Rough figures, taken from calculations and perturbed at random.

According to approximate HSE06+SOC, the hole barrier from the first layer into the second for the Zn0.4375Cd0.5625S0.0625Se0.9375/CdS interface, strained to Hg0.5625Zn0.4375Se (001) equals 0.54 eV.
The approximate dielectric-dependent hybrid+SOC hole barrier from the first layer into the second for the β-Al0.5Ga1.5O3/β-AlGaO3 interface, strained to β-Ga2O3 (010) (remark: this method failed a lab check: barrier for holes) is about 0.07 eV.
Result for Si0.0625Ge0.9375/Si0.21875Ge0.78125 on Ge(001), approximate HSE06+SOC level, hole barrier from the first layer into the second: 0.1 eV.
For the In0.375Ga0.625As0.375P0.625/Al0.4375Ga0.5625As interface, strained to GaAs (001), we find the approximate HSE06+SOC hole barrier from the first layer into the second to be about 0.0 eV.
Property: hole barrier from the first layer into the second; system: the Al0.625Ga0.375P/GaP interface, strained to Al0.25Ga0.75P (001); approximate HSE06+SOC value: -0.4 eV.
